Estimates from a network trained on simulations:

Calculations on cubic FeGaIrSi (110) (F-43m) with ML-r2SCAN yield a work function of 4.9 eV.